Estimates, from a fitted model

Columns: ML-estimated band gap E_g [electron volts]; ML-estimated characteristic Debye temperature [K]; ML-estimated volume per atom [Å³]; ML-estimated bulk modulus K [GPa]; ML-estimated melting point [K]
Ba2Cl5O5Sc3Zn | 4.89, 322, 18.27, 63, 1432
Ba3Cs2O9Sn2Zn | 3.72, 268, 18.18, 68, 1577
Mn6TaF19 | 3.46, 328, 13.60, 43, 1007
SbTeOs0.94Eu0.06 | 0.33, 282, 22.3, 110, 1584
Sn3.8076Si0.2004P2.92 | 0.76, 263, 23.4, 48, 823
Br5.8I0.2Rb2Sn | 2.63, 126, 34.6, 12, 797
Ce4Cl8N2Pd | 2.74, 238, 23.6, 48, 1254
CaSc2Se4 (space group #62) | 1.79, 281, 23.7, 65, 1708
BeCsSmTe3 | 1.88, 154, 34.8, 21, 1395
Al0.576B0.064Ga0.23In0.13N | 4.07, 703, 10.99, 190, 2037
Lu0.9985La0.0015AlO3 (space group #62) | 8.00, 585, 9.93, 220, 2221
BrCrNdO4 (space group #7) | 1.93, 288, 17.06, 57, 1350
AlBr0.15Cl2.85 | 6.54, 210, 24.5, 14, 436
Mg0.2Ba0.8PSe3 | 2.77, 182, 28.1, 29, 1143
Ga1.25Sb0.75Se0.3 | 0.79, 267, 26.7, 56, 988
CaTaN0.5C0.5O2 | 1.75, 465, 12.61, 170, 2143